Pb2BiKTe2Rb3 (space group Amm2) (at 300 K) was studied in ML-r2SCAN+rVV10, where its median phonon MFP for thermal transport equals 9 nm. Ba3O9SnTi2 (space group P63/mcm) was studied in ML-r²SCAN, where its αe equals 4.